# A fitted model's guesses for possibly hypothetical materials (not calculations)

With ML-r2SCAN with HSE06 band edges, we obtain for V3Pt on Si(110), with segregated Ga (remark: this method failed a lab check) an electron barrier height of 0.55 eV. With ML-r2SCAN with HSE06 band edges, we obtain for the IrSn2/O-terminated diamond(111) metal-semiconductor junction (remark: this method failed a lab check) an electron barrier height of 4.12 eV.